| crystal | symmetry | method | onset of direct absorption at 1 per μm [eV] |
|---|---|---|---|
| monoclinic AgCuTiTe$_{3}$ | C2/m, #12 | ML-r2SCAN+rVV10 shifted to the HSE06 gap | 0.7 |